KV$_3$O$_8$ in No. 11
functional: ML-r²SCAN shifted to the HSE06 gap
direct absorption at 589 nm: 0 per μm

Cs2CaF4 in I4/mmm, at 300 K
functional: ML-r²SCAN
lattice thermal conductivity in 100 nm grains: 1.2 W/(m K)

Al$_2$SeSi in No. 122, at 300 K
functional: ML-r²SCAN+rVV10
isochoric heat capacity: 1.6 MJ/(m³ K)

ScMg$_3$Ni$_4$ in No. 123
functional: ML-r²SCAN
hydrostatic bulk modulus: 100 GPa